Machine-learning estimates, not calculations

Cmc21 MoP2(111) on I41md TaP(001)
functional: estimated r2SCAN+rVV10
work of separation: 4.39 J/m^2

Rb<sub>2</sub>SnCl<sub>6</sub>(111)/Pd<sub>3</sub>P<sub>2</sub>S<sub>8</sub>(0001) interface
functional: estimated r2SCAN+rVV10
work of separation: 0.12 J/m^2

Ag(001) on PdSi(111) (MnP structure)
functional: estimated r2SCAN+rVV10
remark: this method has passed no lab check, and failed one on pairs that react
work of separation: 2.05 J/m^2

ThSe(100)/YB<sub>2</sub>(11-20) interface
functional: estimated r2SCAN+rVV10
work of separation: 1.87 J/m^2

hexagonal Co(0001)/Pb(100) interface
functional: estimated r2SCAN+rVV10
work of separation: 2.08 J/m^2

Ru(0001)/Sc<sub>5</sub>Ge<sub>3</sub>(10-10) interface
functional: estimated r2SCAN+rVV10
work of separation: 4.17 J/m^2

P63/mmc PtSb(10-10) on Fm-3m BaO(100)
functional: estimated r2SCAN+rVV10
remark: this method failed a lab check: work of separation
work of separation: 0.47 J/m^2

PtGe(001)/Au(100) interface
functional: estimated r2SCAN+rVV10
work of separation: 2.26 J/m^2

CuNbO<sub>3</sub>(110)/YNiBi(100) interface
functional: estimated r2SCAN+rVV10
work of separation: 1.79 J/m^2

La<sub>2</sub>O<sub>2</sub>S(0001)/BaTe(100) interface
functional: estimated r2SCAN+rVV10
work of separation: 0.6 J/m^2

CoGa(110)/KLaTe<sub>2</sub>(10-14) interface
functional: estimated r2SCAN+rVV10
remark: this method failed a lab check: work of separation
work of separation: 0.81 J/m^2

Ta(110) on NbN(001) (rock salt structure)
functional: estimated r2SCAN+rVV10
remark: this method has passed no lab check, and failed one on pairs that react
work of separation: 3.29 J/m^2